Formula  Symmetry  Method  Interband contribution to ε_2 at 3 eV
Ta5W4Ir  P4/mmm  ML-r2SCAN meta-GGA  15.9